A fitted model's guesses:

Formula; Space group; System; Theory; Remark; Result
amorphous As71Mg29 oxide; -; -; ML-HSE06 hybrid DFT; a learned potential made the glass; estimated Eg (with band tails) 4.4 eV
cubic germanium telluride (100)/monoclinic indium oxide (100) interface; -; -; ML-r²SCAN+rVV10; this method failed a lab check; work of separation 0.6 J m-2
SrAu2O4; I41/a; interstitial Au; ML-HSE06 hybrid DFT; further charges may be stable; (0/1+) defect level above the top of the valence band 2.5 eV
Na₅WSbS₈; No. 82; -; ML-HSE06 hybrid DFT; -; estimated band gap Eg 2.7 eV
Y₂CoInW; No. 123; -; ML-r2SCAN meta-GGA; -; estimated band gap Eg 0.0 eV
Ba2CuAg; R3m; -; ML-r²SCAN+rVV10; -; G 7 GPa
glassy 52GeO₂·48SrO; -; -; ML-HSE06 hybrid DFT; a learned potential made the glass; estimated Eg (with band tails) 4.6 eV
In2GaAs3; Imm2; Eu on As's site; ML-r²SCAN with HSE06 band edges; further charges may be stable; (0/1+) defect level above the top of the valence band 0.2 eV
GaAs/Zn0.1875Mg0.8125S0.625Te0.375 on InP(001); -; -; ML-HSE06 + spin-orbit coupling; this method failed a lab check; hole barrier from GaAs into Zn₀.₁₈₇₅Mg₀.₈₁₂₅S₀.₆₂₅Te₀.₃₇₅ 1.0 eV
hafnium(0001) contact to single-layer MoSSe (Se side down); -; -; ML-r²SCAN+rVV10 with HSE06 band edges; this method failed a lab check; electron Schottky barrier 0.8 eV
Sc₆PdSb₂; No. 189; -; ML-r2SCAN meta-GGA; -; resistivity ρ at 300 K 86 μΩ·cm
Ag2Ga2OTe3; C2; Ga vacancy; ML-HSE06 hybrid DFT; further charges may be stable; (0/1+) defect level above the top of the valence band 0.2 eV
CaH₃IO₆; No. 146; -; ML-r²SCAN+rVV10; -; estimated band gap Eg 3.5 eV
AgAsTeO₆; No. 163; substitutional Pm on the Ag site; ML-HSE06 hybrid DFT; "further charges may be stable; 4f levels left out"; (0/1+) defect level above the top of the valence band 2.0 eV
glassy Sn₅₉Ti₁₈Te₂₃; -; -; ML-r²SCAN+rVV10; a learned potential made the glass; Young's modulus of elasticity 43 GPa
film of hafnium(0001) on scheelite-structured barium tungstate (001); -; -; ML-r²SCAN+rVV10 with HSE06 band edges; -; electron Schottky barrier 1.4 eV